Estimates from a network trained on simulations for known or invented materials

Compound  Symmetry  Functional  Sunlight absorbed by an opaque piece [%]
Rh4Zn2SnSi  P4/mmm  ML-r2SCAN  45.0